{"formula": "P63/mmc Nb4AlC3(0001) on F-43m GaAs(110), fit 3", "xc": "ML-r2SCAN+rVV10 with HSE06 band edges", "remark": "this method failed a lab check", "Φ_Bn [eV]": 0.44}
{"formula": "Zr₁₀Ga₃Bi₃", "sg": "P-62m", "xc": "ML-r2SCAN", "enthalpy of formation [eV atom⁻¹]": -0.53}
{"formula": "PAsO₃", "sg": "C2/m", "case": "(100) face", "xc": "ML-r2SCAN+rVV10", "ionisation energy [eV]": 6.27}
{"formula": "La(001) coating on NaCl(110)", "xc": "ML-r2SCAN+rVV10 with HSE06 band edges", "Φ_Bn [eV]": 1.18}
{"formula": "PbPdSi(P₂O₇)₂", "sg": "P2₁/m", "xc": "ML-r2SCAN", "K_0 [GPa]": 54}
{"formula": "BaSnO₃–Na₀.₅Ag₀.₅TaO₃ heterointerface grown on SrSnO₃(001)", "xc": "an ML model of a dielectric-dependent hybrid+SOC", "remark": "this method failed a lab check", "VBO (BaSnO₃ relative to Na₀.₅Ag₀.₅TaO₃) [eV]": -0.90}
{"formula": "Ba0.5Ca0.5HfO3/Ba0.5Pb0.5SnO3 on BaSnO3(001)", "xc": "an ML model of a dielectric-dependent hybrid+SOC", "remark": "this method failed a lab check", "VBO (Ba₀.₅Ca₀.₅HfO₃ relative to Ba₀.₅Pb₀.₅SnO₃) [eV]": -0.32}
{"formula": "amorphous magnesium hafnium germanium oxide (Hf/(Mg+Hf+Ge) = 0.37, Ge/(Mg+Hf+Ge) = 0.24)", "xc": "ML-r2SCAN+rVV10", "remark": "a learned potential made the glass", "density [g/cm³]": 6.25}
{"formula": "Li-Sn-Ag-Sb amorphous alloy (30 at.% Sn, 25 at.% Ag and 12 at.% Sb, balance Li)", "xc": "ML-r2SCAN+rVV10", "remark": "a learned potential made the glass", "density [g/cm³]": 6.09}
{"formula": "PbBiAl2O5F", "sg": "P42/m", "xc": "ML-HSE06", "predicted band gap [eV]": 3.42}
{"formula": "ZrVSi on ZnS(001)", "xc": "ML-r2SCAN with HSE06 band edges", "remark": "this method failed a lab check", "Φ_Bn [eV]": 1.04}
{"formula": "Ga(010) coating on BeAl₂O₄(100)", "xc": "ML-r2SCAN+rVV10 with HSE06 band edges", "Φ_Bn [eV]": 4.61}
{"formula": "CsK2AlF6", "sg": "P21/c", "xc": "ML-r2SCAN", "electron band mass [mₑ]": 0.52}
{"formula": "AgMg(110) coating on WO₃(−101)", "xc": "ML-r2SCAN+rVV10", "remark": "this method failed a lab check", "interface separation energy [J/m²]": 1.41}
{"formula": "YMgPd₃Zn", "sg": "R3m", "xc": "ML-r2SCAN", "enthalpy of formation [eV atom⁻¹]": -0.72}
{"formula": "Sn₃HfO₈", "sg": "Cmmm", "case": "(111) face", "xc": "ML-r2SCAN", "surface formation energy [J/m²]": 1.55}
{"formula": "Li₂MgSi", "sg": "F-43m", "case": "(210) face, from the bulk band edges", "xc": "ML-HSE06", "ionisation energy [eV]": 3.24}
{"formula": "amorphous Zr83La11Sc6 oxide", "xc": "ML-r2SCAN+rVV10", "remark": "a learned potential made the glass", "Young modulus [GPa]": 131}
{"formula": "Mg₃Se₂S", "sg": "Cc", "case": "F replacing Se", "xc": "ML-r2SCAN+rVV10 with HSE06 band edges", "remark": "further charges may be stable", "(−1/0) acceptor level above the valence band [eV]": 3.33}
{"formula": "Pd₅SnAs", "sg": "P4/mmm", "case": "(001) face", "xc": "ML-r2SCAN", "electron work function [eV]": 5.16}
{"formula": "iridium triantimonide", "sg": "P1", "xc": "ML-r2SCAN", "ε_inf": 22.2}
{"formula": "Rb₆Pb₆Ti₄Si₂O₂₁", "sg": "P-31m", "xc": "ML-DD-r2SCANH with spin-orbit coupling", "predicted band gap [eV]": 5.22}
{"formula": "RbCuTe", "sg": "Pnma", "case": "Te vacancy", "xc": "ML-DD-RSH-CAM", "remark": "further charges may be stable", "(0/+1) donor level above the valence band [eV]": 1.27}
{"formula": "Pt3Ru5Sn", "sg": "C2/c", "xc": "ML-r2SCAN", "modulus of elasticity in shear [GPa]": 109}
{"formula": "ScNi₂(100) deposited on cubic GaN(110)", "xc": "ML-r2SCAN+rVV10 with HSE06 band edges", "remark": "this method failed a lab check", "Φ_Bn [eV]": 0.92}
{"formula": "Ca₃Pd₄Ge₄", "sg": "Immm", "case": "(010) face", "xc": "ML-r2SCAN", "electron work function [eV]": 3.82}
{"formula": "Hf₂Ru₅GaB₂", "sg": "Pmma", "xc": "ML-r2SCAN", "predicted band gap [eV]": 0.00}
{"formula": "Sr3N2", "sg": "P63/mmc", "case": "(10-10) surface", "xc": "ML-r2SCAN", "ionisation energy [eV]": 2.04}
{"formula": "In₄SbP₃", "sg": "P-43m", "case": "antimony–indium anti-site defect pair, charge: 0", "xc": "ML-r2SCAN+rVV10", "swap energy ΔE_swap for two nearby atoms [eV]": 2.11}
{"formula": "Zr₃Ga₇", "sg": "R-3m", "case": "(10-11) face", "xc": "ML-r2SCAN", "surface formation energy [J/m²]": 1.26}
{"formula": "LiSr4Al3", "sg": "R-3m", "xc": "ML-r2SCAN", "K_0 [GPa]": 26.2}
{"formula": "Ti₂GaC", "sg": "R3m", "xc": "ML-r2SCAN", "plasma frequency [eV]": 3.80}